Machine-learning estimates, not calculations

1. Mo(110)/PtSi(210) interface: estimated r²SCAN+rVV10 (remark: this method has passed no lab check, and failed one on pairs that react) interface separation energy 3.61 J/m^2